Estimates, from a fitted model

For each compound: ML-estimated compression modulus [GPa]; ML-estimated ΔH_f [eV per atom]; ML-estimated Youngs modulus [GPa]; ML-estimated volume per atom [Å³]; ML-estimated isotropic shear modulus [GPa]
Y2MgNi2 | 68 -0.35 75 20.6 27.2
AlClS | 18.6 -1.6 32.1 22.9 13.1
aluminum molybdenum carbide (Al<sub>2</sub>Mo<sub>2</sub>C) | 174 -0.29 251 13.43 98
erbium molybdenum sulfide (ErMo<sub>6</sub>S<sub>8</sub>) | 104 -1.0 124 17.85 50
intermetallic Zr<sub>3</sub>Ga | 100 -0.41 137 20.8 52
intermetallic Eu<sub>3</sub>Bi<sub>2</sub> | 36.5 -1.1 52 36.6 21.7
sodium indium chromium oxide (NaInCr<sub>4</sub>O<sub>8</sub>) | 179 -2.3 176 10.72 70
zirconium arsenide (Zr<sub>3</sub>As) (I-4, tetragonal) | 118 -0.8 154 20.7 57
neodymium palladium silicide (NdPdSi<sub>2</sub>) | 114 -0.9 150 18.47 58
potassium cadmium molybdenum oxide (K<sub>2</sub>Cd<sub>2</sub>Mo<sub>3</sub>O<sub>12</sub>) | 32.6 -2.0 43.7 16.70 16.9
KP7 | 18.6 -0.19 31.4 23.5 12.7
VRu2 | 264 -0.13 278 13.66 103
KI<sub>5</sub>Sn<sub>2</sub> | 13.7 -0.78 18.8 38.8 7.5
intermetallic Eu<sub>2</sub>Sn | 31.0 -0.77 49.5 34.6 20.7
Mn(FeB)<sub>2</sub> | 217 -0.33 315 8.95 125
cesium bromide (Cs<sub>2</sub>Br) | 6.9 -1.3 7.7 59.7 3.01
K<sub>2</sub>HBrS<sub>2</sub>O<sub>7</sub> | 21.7 -1.7 26.9 16.02 11.0
GeC<sub>0.987</sub>Si<sub>0.03</sub>B<sub>0.015</sub> | 183 0.18 334 12.26 148
intermetallic Ba<sub>4.75</sub>Sr<sub>0.25</sub>In<sub>4</sub>Bi<sub>5</sub> | 31.5 -0.76 42.7 36.6 17.2
B0.67C0.25N0.75 | 94 -0.9 208 9.63 86
Sm0.2Nd1.8O3 | 137 -3.7 144 16.14 54
MnB<sub>6</sub>I<sub>2</sub>O<sub>15</sub> | 56 -2.0 82 12.27 33.2
In₃TcS₃Br₄Cl₃ | 21.4 -0.9 28.3 26.5 10.9
Li<sub>18</sub>In<sub>2</sub>FeP<sub>2</sub>O<sub>18</sub> | 87 -2.3 111 9.79 45.5
intermetallic HfIn | 101 -0.30 151 21.6 59
iridium boride (IrB<sub>2</sub>) | 311 -0.17 287 9.13 116
cesium molybdenum iodide (Cs<sub>2</sub>MoI<sub>6</sub>) | 11.8 -1.0 14.7 41.7 5.7
tantalum zirconium nitride (Ta<sub>0.9</sub>Zr<sub>0.1</sub>N<sub>0.927</sub>) | 321 -1.2 455 11.12 183
SiAsS (P21/c) | 20.0 -0.48 34.4 23.2 13.7
As<sub>12</sub>Se | 32.1 -0.01 54 23.1 21.3
vanadium aluminum telluride (V<sub>2</sub>Al<sub>20.1</sub>Te<sub>0.1</sub>) | 89 -0.14 124 16.62 45.8
MnH₁₂Ru₂C₆Br₆O₁₂ | 14.0 -0.9 19.0 14.59 7.6